Surrogate-model predictions

P6322 Ni3N(10-11) on top of P42/mnm GeO2(100)
functional: ML-estimated r2SCAN+rVV10
remark: this method failed a lab check: work of separation
work of separation: 1.77 J/m²